At the ML-r²SCAN+rVV10 level, melt-quenched amorphous Te-In-S (21 at.% In and 10 at.% S, balance Te) (remark: a learned potential made the glass) shows a Young's modulus of 22.7 GPa. At the ML-BEEF-vdW, on RPBE's structures level, the (1 1 0) tetragonal U2NiRhW2C2N2 surface (I4/mmm, #139) shows an adsorption energy of OH by BEEF-vdW of -1.32 eV. According to ML-r²SCAN+rVV10, Pb (111) in contact with α-MoB-structured MoB (112) (remark: this method failed a lab check) has a work of separation of 1.68 J/m². According to ML-r²SCAN+rVV10, the Cu_S–S_Cu double antisite in cubic CuS (Fm-3m, #225) (charge: 0) has an energy to exchange two nearby atoms of 2.30 eV. According to ML-r2SCAN, trigonal TiIBr (P31m, #157) has an electronic permittivity by r2SCAN of 4.59. According to ML-HSE06, FrLiZnS2 (I-4m2) has an estimated band gap of 3.49 eV. According to ML-r²SCAN+rVV10, TcB3Se8 (P21) has a formation energy of -0.23 eV/atom. According to ML-r²SCAN with HSE06 band edges, Mg on Li's site in Li3BO3 (P21/c) (in the growth that favours it most) (remark: further charges may be stable) has a formation energy with Fermi level in mid gap of 0.23 eV.